amorphous Hf72Ti18Ta10 oxide was studied in ML-r2SCAN+rVV10 (remark: a learned potential made the glass), where its mass density equals 8.4 g cm⁻³.

amorphous (Y$_2$O$_3$)$_{0.546}$(HfO$_2$)$_{0.319}$(Al$_2$O$_3$)$_{0.134}$ was studied in ML-r2SCAN+rVV10 (remark: a learned potential made the glass), where its mass density equals 5.8 g cm⁻³.

Within ML-r2SCAN+rVV10, amorphous In33Ge12Se42S13 (remark: a learned potential made the glass) is found to have a mass density of 5.2 g cm⁻³.

Within ML-r2SCAN+rVV10, amorphous Pb$_{28}$Ti$_{14}$S$_{58}$ (at.%) (remark: a learned potential made the glass) is found to have a mass density of 5.4 g cm⁻³.

amorphous (Ta$_2$O$_5$)$_{0.613}$(GeO$_2$)$_{0.387}$ was studied in ML-r2SCAN+rVV10 (remark: a learned potential made the glass), where its mass density equals 6.7 g cm⁻³.

amorphous Ta$_7$Te$_{41}$Se$_{52}$ (at.%) was studied in ML-r2SCAN+rVV10 (remark: a learned potential made the glass), where its mass density equals 5.2 g cm⁻³.

Within ML-r²SCAN, amorphous Ni53Te26Ga21 (remark: a learned potential made the glass) is found to have a mass density of 7.5 g cm⁻³.

amorphous Ga$_{13}$Te$_{49}$S$_{38}$ (at.%) was studied in ML-r2SCAN+rVV10 (remark: a learned potential made the glass), where its mass density equals 4.6 g cm⁻³.